| Formula | Symmetry | Case | Method | Remark | Result |
|---|---|---|---|---|---|
| amorphous SiO2/HfO2 with a mixed-oxide dipole layer (75% Mo, 25% Bi) | - | - | ML-r2SCAN meta-GGA | a learned potential made the glass; this method failed a lab check; the HfO2 is largely crystalline | Vt shift -0.406 V |
| RePt5 | P-3m1 | (01-11) surface | ML-r2SCAN meta-GGA | - | oxygen adsorption energy calculated with the r²SCAN functional -0.43 eV |